{"formula": "BaNiGa2", "sg": "Cmcm, #63", "case": "(110) face", "xc": "ML-r²SCAN", "surface energy γ [J m⁻²]": 0.78}
{"formula": "a-Si–Al–Ta–Ti–O–N (15.9 at.% Si, 8.3 at.% Al, 5.2 at.% Ta, 5.2 at.% Ti, 61.6 at.% O and 3.9 at.% N)", "xc": "an ML model of a learned potential", "mass per unit volume [g cm⁻³]": 3.35}
{"formula": "Sc7CrIn8Pt7Rh", "sg": "I4mm, #107", "case": "(100) face", "xc": "ML-RPBE", "carbon adsorption energy calculated with the RPBE functional [eV]": 2.44}
{"formula": "Pb0.5Ba0.5SnO3/potassium tantalate heterojunction grown on GdScO3(001)", "xc": "an ML model of a dielectric-dependent hybrid + SOC", "remark": "this method failed a lab check", "valence band discontinuity ΔEv (positive if higher in Ba0.5Pb0.5SnO3) [eV]": 0.32}
{"formula": "HfZr3Sn2C2", "sg": "P3m1, #156", "xc": "ML-r²SCAN", "enthalpy of formation [eV atom⁻¹]": -0.86}
{"formula": "SiO2/HfO2 (amorphous, oxide dipole layer with Ba/Li = 50/50)", "xc": "ML-r²SCAN", "remark": "a learned potential made the glass; this method failed a lab check; the HfO2 is largely crystalline", "change in threshold voltage [V]": -1.199}
{"formula": "amorphous Fe81Ba10Mg9 oxynitride with 59% N", "xc": "ML-r2SCAN+rVV10", "remark": "a learned potential made the glass", "density (d) [g cm⁻³]": 5.15}
{"formula": "a-Te–La–O (27.3 at.% Te, 7.3 at.% La and 65.5 at.% O)", "xc": "ML-r2SCAN+rVV10", "remark": "a learned potential made the glass", "Young's modulus [GPa]": 43.9}
{"formula": "Na3CoCrSbO6", "sg": "C2", "xc": "ML-r2SCAN+U", "effective mass of a hole (m*h) [m0]": 9.5}
{"formula": "Ce6SiO12", "sg": "R-3, #148", "xc": "ML-GGA-PBEsol", "estimated Eg [eV]": 0.00}
{"formula": "ZrSc8V5In17Pd4", "sg": "P1", "xc": "ML-r²SCAN", "estimated Eg [eV]": 0.00}
{"formula": "W3Rh", "sg": "Pm-3n, #223", "xc": "ML-GGA-PBEsol", "shear elastic modulus [GPa]": 128}
{"formula": "Ba6Sr2Ca", "sg": "P-6m2", "xc": "ML-r²SCAN", "estimated Eg [eV]": 0.00}
{"formula": "HgS", "sg": "P3_221, #154", "case": "F_i", "xc": "an ML model of the study of a defect (r2SCAN+rVV10, against HSE06's band edges)", "remark": "further charges may be stable", "mid-gap defect formation energy in the most favourable chemical-potential limit [eV]": 0.92}
{"formula": "TlGa6NiSb2Te2As4", "sg": "P-4m2, #115", "case": "(100) face", "xc": "an ML model of the study of adsorption in HSE06+D4 (starting from r2SCAN's structures)", "HSE06+D4 adsorption energy of oxygen [eV]": 0.63}
{"formula": "a-Si–Al–O–N (30.6 at.% Si, 8.1 at.% Al, 36.7 at.% O and 24.5 at.% N)", "xc": "ML-r2SCAN+rVV10", "remark": "a learned potential made the glass", "energy of formation ΔEf [eV atom⁻¹]": -2.15}